Machine-learned estimates follow: all values approximate what the named method would give, and none is a calculation or measurement. Some random noise has been added.

Estimated relaxed interfacial work of separation for a film of RuAl(110) on orthorhombic perovskite-type YAlO3(100) with 1.2e15 S atoms per square centimetre at the interface (remark: not checked against measurements) (surrogate r²SCAN): 0.2 J/m2.
Checked the surrogate r²SCAN+rVV10 work of separation (relaxed, with the impurity staying on whichever surface gives the lower energy) for CrB-type NbB(010) covered first with Cl at 4.4 atoms per nm² and then with In(101) (remark: this method has passed no lab check, and failed one on pairs that react) and got 1.56 J/m2.
Next is Si3N4(0001) (α-silicon nitride type) coated with Li(110), with 6.7 atoms/nm² of O at the boundary (remark: this method failed its lab check), where surrogate r²SCAN+rVV10 puts the separation energy per unit area (after relaxation, impurity kept on the side that minimizes the energy) at 2.1 J/m2.
Within the surrogate r²SCAN+rVV10 approximation, the relaxed separation work (lower of the values for leaving the impurity on the film or on the substrate) for the RuAl(110)/fluorite-type CaF2(110) interface after the addition of N at a dose of 2.4e14 cm^-2 (remark: this method failed a lab check: a work of adhesion's change between two substrates) takes the value 0.54 J/m2.
In this work, the relaxed separation work for Cr(110)/HfO2(111) (baddeleyite type) with 4.1e14 Mg atoms per square centimetre between film and substrate (remark: not checked against measurements) at the surrogate r²SCAN level is 0.91 J/m2.
As for an overlayer of Au(001) on HfO2(-111) (baddeleyite type) with S at 10.3 atoms per nm² at the buried interface (remark: this method failed a lab check: a work of adhesion's change between two substrates), the interfacial work of separation with surrogate r²SCAN+rVV10 comes out at 0.77 J/m2.
Property: relaxed interfacial work of separation; system: Cd(0001) in contact with litharge-type SnO(001) across an interface containing 6.1e14 atoms/cm² of S (remark: not checked against measurements); surrogate r²SCAN value: 0.2 J/m2.
Surrogate r²SCAN+rVV10 | an interface holding 9.9e14 atoms/cm² of F between Re(0001) and wurtzite-type ZnO(10-10) (remark: this method failed a lab check: a work of adhesion's change between two substrates) | interfacial work of separation (both surfaces relaxed, impurity retained by the one that binds it more strongly) | 1.3 J/m2
Property: work of adhesion (energy per area to part the interface into relaxed surfaces, leaving the impurity where the energy is lower); system: Sr(111) bonded to W-terminated tungsten carbide-type WC(0001) with 7.7e14 S atoms per square centimetre in between (remark: not checked against measurements); surrogate r²SCAN value: 0.77 J/m2.
In surrogate r²SCAN, the relaxed separation work (lower of the values for leaving the impurity on the film or on the substrate) associated with W(110) deposited over H impurities at 4.7e14 cm⁻² on rutile-type IrO2(100) (remark: not checked against measurements) is 3.09 J/m2.
